Machine-learning estimates, not calculations

monoclinic ZnGaInO$_{4}$ [P2/m, #10], W$_{Ga}$-K$_{i}$ complex, alloy in an ordered configuration by ML-estimated hybrid DFT (HSE06) (remark: shallow levels aren't counted) => (2+/+) thermodynamic transition level below the conduction band edge 0 eV
4H-SiC, Cl$_{Si}$-O$_{Si}$ complex by surrogate hybrid DFT (HSE06) (remark: shallow levels aren't counted) => (-/2-) thermodynamic transition level below the conduction band edge 0.14 eV
wurtzite ZnO [P63mc], vacancy of Zn next to interstitial Co by surrogate hybrid DFT (HSE06) (remark: shallow levels aren't counted) => (2+/+) thermodynamic transition level below the conduction band edge 2.45 eV
monoclinic HfO2 [P21/c], B on Hf's site next to a vacancy of O by ML-estimated hybrid DFT (HSE06) (remark: shallow levels aren't counted) => (+/0) thermodynamic transition level below the conduction band edge 1.36 eV
diamond cubic Si [Fd$\bar{3}$m, #227], Cl$_{i}$-Cr$_{i}$ complex by ML-predicted hybrid DFT (HSE06) (remark: shallow levels aren't counted) => (2+/+) thermodynamic transition level below the conduction band edge 0.86 eV
CaF2 [Fm-3m], Sb on Ca's site next to W on Ca's site by ML-estimated hybrid DFT (HSE06) (remark: shallow levels aren't counted) => (3+/2+) thermodynamic transition level below the conduction band edge 4.6 eV